{"formula": "AlMoPd6", "sg": "#65", "xc": "ML-r2SCAN", "ΔE_f [eV per atom]": -0.32}